Estimates for ideal, clean interfaces

Crystal & Theory & Remark & Work of separation [J/m²] \\
\hline
Fm-3m Pt(110) on I-42d ZnGeP2(101) & ML-predicted r²SCAN+rVV10 & this method failed a lab check: work of separation & 3.4 \\
hexagonal Ti(10$\bar{1}$1) on top of tetragonal V$_{8}$N(110) & ML-predicted r²SCAN+rVV10 & - & 4.6 \\
D03 Fe$_{3}$Si(110) on top of cubic Rb$_{2}$Se(110) & ML-predicted r²SCAN+rVV10 & this method failed a lab check: work of separation & 0.9 \\
tetragonal Hf$_{2}$Ge(101) on top of rutile IrO$_{2}$(110) & ML-predicted r²SCAN+rVV10 & - & 4.2 \\